Throughout this document, values are a machine-learned model's estimates of what the named functional would produce, not calculations or measurements. Some random noise has been added.

At the ML-predicted HSE06 level, the trap binding energy (last interstitial only, all species neutral, positive if trapped) for Ge (Fd-3m) containing the Pd interstitial attached to the NV cluster is about 3.01 eV.
The entry for the Ni_i defect directly beside the Cr_Ge substitutional defect in Ge (Fd-3m) records the ML-predicted HSE06 complex binding energy (sum of the two neutral formation energies minus that of the neutral pair) as 1.35 eV.
In the ML-predicted HSE06 description of F at a site normally held by Ge and a single Fe atom replacing Ge side by side in SiGe, ordered as zinc blende (the real alloy is random), the neutral complex binding energy is 1.69 eV.
Question: For Ge (Fd-3m) containing one Nb atom in an interstitial position and a single Nb interstitial as nearest neighbours, what is the pair dissociation energy (energy needed to split the neutral pair into isolated neutral defects) in ML-predicted HSE06? Answer: 1.8 eV.
The ML-predicted HSE06 value of the pair binding strength (energy by which the neutral pair lies below its separate neutral constituents) for substitutional Au on the Ge site and one F atom in an interstitial position on neighbouring sites in SiGe (F-43m) is about 1.0 eV.
The ML-predicted HSE06 neutral-pair binding energy for Mn at a site normally held by Si next to the Pt-on-Si substitution in Si is 0.9 eV.
Within ML-predicted HSE06, the interstitial trapping energy (energy before capture minus energy after, neutral charge states throughout) for the complex formed when a single Al interstitial joins the NV cluster in Ge comes to 5.1 eV.
Within ML-predicted HSE06, the binding energy (separated minus paired, all defects neutral) for germanium with Br on a host lattice site sitting right next to the vanadium interstitial comes to 2.43 eV.
The table lists the ML-predicted HSE06 neutral complex binding energy for O on the Ge sublattice in the first coordination shell of a single Sr atom replacing Ge in Ge (Fd-3m) as 3.01 eV.
Method: ML-predicted HSE06; property: trapping energy (energy released when the neutral cluster binds one more neutral interstitial); structure: the defect in germanium made by adding O at an interstitial site to the Te2V cluster; value: 1.62 eV.
Note on Cl at an interstitial site held at a cluster of three N substituted next to a vacancy in germanium: trap binding energy (last interstitial only, all species neutral, positive if trapped) with ML-predicted HSE06 is 4.0 eV.
The ML-predicted HSE06 prediction for the total binding energy (fully separated minus clustered, neutral charge states throughout) of the vacancy-dopant cluster NPV in Ge is 2.8 eV.
For the nearest-neighbour pair of interstitial Li and vanadium at a site normally held by Ge in SiGe, ordered as zinc blende (the real alloy is random) (remark: all defects neutral), we find the ML-predicted HSE06 pair binding energy to be about 0.6 eV.
For the total binding energy (fully separated minus clustered, neutral charge states throughout) of a vacancy with one Zn and three Al on neighbouring lattice sites in silicon, ML-predicted HSE06 yields about 5.0 eV.
For the total complex binding energy (summed formation energies of the neutral constituents minus that of the neutral cluster) for a dopant-vacancy complex of composition Al2TeV in silicon, the ML-predicted HSE06 value is 4.97 eV.
